1. amorphous In10As44Sb22Se24: ML-r2SCAN+rVV10 (remark: a learned potential made the glass) density (d) 5.42 g/cc
2. V5Ge2B (I4/mcm): ML-DFT-r2SCAN estimated E_g 0.00 eV
3. amorphous Ge92Sr8 oxide: ML-DFT-HSE06 (remark: a learned potential made the glass) estimated electronic band gap taking tail states into account 4.56 eV
4. Zn2Ga3Fe3Co6 (I4mm): ML-DFT-r2SCAN room-temperature resistivity 10.8 μΩ·cm
5. P4/mmm TiAl(101) on P63/mmc InSe(0001): ML-r2SCAN+rVV10 with HSE06 band edges (remark: this method failed a lab check) Schottky barrier Φ_n 0.49 eV
6. CdTe(100) covered by CrN(100), lattice match 2: ML-r2SCAN+rVV10 with HSE06 band edges valence band step from CdTe to CrN -0.07 eV
7. N-terminated diamond(111) contacted by LaGe: ML-r2SCAN with HSE06 band edges (remark: this method failed a lab check) Schottky barrier Φ_n 0.95 eV
8. K3BaYCdAs3 (Pmn21): ML-r2SCAN+rVV10 formation energy -0.89 eV/atom
9. PdHgS (Pnma): ML-DFT-r2SCAN formation energy -0.24 eV/atom
10. Ni2Ge3O8 (P21/c): ML-r2SCAN+U estimated E_g 2.84 eV
11. ScAl4N6(112) surface (Cmcm): an ML model of the study of adsorption in HSE06 (starting from r2SCAN's structures) E_ads(S) from HSE06 -1.53 eV
12. KRbSnTeS2 (P3m1): ML-DFT-HSE06 estimated E_g 1.64 eV
13. Ni2Co3O8 (C2/m): ML-DFT-r2SCAN incompressibility 186 GPa
14. In2Ni4AlSi3 (P-4m2): ML-DFT-r2SCAN estimated E_g 0.00 eV
15. W(110)/ZnTiO3(0001) stack: ML-r2SCAN+rVV10 with HSE06 band edges Schottky barrier Φ_n 1.09 eV
16. crystalline Zr3BiC4 on a HfO2 substrate, interfacial oxygen 4.5 nm⁻²: ML-DFT-r2SCAN (remark: a learned potential made the glass) unrelaxed work of separation 3.17 J/m^2